Source of all values: a machine-learned model estimating the named method's output, not calculations or measurements. Some random noise has been added.

Within the surrogate HSE06 approximation, the pairing energy (isolated neutral defects minus neutral pair, positive if bound) for one Mn atom in an interstitial position with Ti at an interstitial site as its nearest neighbour in zinc-blende GaAs takes the value 1.92 eV.
We consider substitutional H on the Mo site adjacent to F at a site normally held by Mo in monolayer MoTe2, for which the surrogate HSE06 defect-pair binding energy (all species neutral, positive for attraction) is about 1.9 eV.
The pair dissociation energy (energy needed to split the neutral pair into isolated neutral defects) obtained with surrogate HSE06 for bulk 2H-MoS2 with Ag on the Mo sublattice sitting right next to one B atom in an interstitial position is 3.2 eV.
The surrogate HSE06 value of the defect-defect binding energy for W at an interstitial site with the B_Y substitutional defect as its nearest neighbour in bixbyite Y2O3 (remark: all defects neutral) is 3.0 eV.
For one Br atom in place of a host O atom next to an interstitial O atom in anatase TiO2, surrogate HSE06 gives the binding energy (neutral pair relative to its separate neutral parts, positive if bound) as 1.7 eV.
In this work, the pairwise binding energy for the nearest-neighbour configuration of vanadium on the Ga sublattice and Sb on the Ga sublattice in zinc-blende GaP (remark: all defects neutral) at the surrogate HSE06 level is 1.11 eV.
